Estimates, from a fitted model

# ML-estimated Debye temperature [K]; ML-estimated melting point T_m [K]; ML-estimated thermal conductivity k [W/(m K)]; ML-estimated volume per atom V₀ [Å³]
CoSnTe: 312 1178 3.33 20
LaMn2Nb2 (space group I4/mmm): 251 1513 7.6 19.5
Al2O18Si6Zn3: 622 1778 4.84 12.4
NiS2Sr: 333 1490 2.09 20
AlB3: 905 1643 113 8.8
PdSb2Sr: 230 1308 13.6 26
RhSi4: 503 1327 12.0 15.1
Ho2RhSn3 (space group P6_3/mmc): 250 1622 9.2 23
AlAuTm: 246 1657 16.5 19.9
Cr6Si6Ti: 682 1727 5.5 12.5
B2CHo: 582 2673 31.4 10.8
Li2Pd3Si: 270 1255 36.0 13.5
Sr2Co2O7: 370 1276 3.57 12.3
BaPt4Si12: 341 1476 11.8 16.8
Zr2Mn0.46Ni0.54: 243 1311 5.00 18.9
La0.98Y0.02 (space group P6_3/mmc): 146 1184 10.6 37
PtScSi: 312 1970 17.1 16.3
S0.91Te0.09: 179 437 1.30 26
Co4LuTi: 346 1614 15.9 13.8
Pd2SnV: 205 1484 8.5 15.8
Ag0.96Hg0.04: 220 1142 231 17.3
Cd3Bi1.99Te0.01: 112 514 3.05 29
Mn2Sc3(PO)2: 446 1854 3.79 13.9
LaNi2GeAs: 326 1577 15.4 17.1
VSn0.0618In1.9982: 259 1174 2.62 20
DyTl0.92P0.08Cu4: 277 1218 1.71 15.6
Au4CdSr: 169 1238 35.4 21
Er3Gd3NiSn6: 230 1645 9.5 25
Al2PPt5: 252 1520 11.8 14.5
AsCo5Ga: 375 1262 16.5 12.0
O28Sr11V7: 384 1947 2.25 14.2
CFe4Mn2: 445 1483 6.9 10.8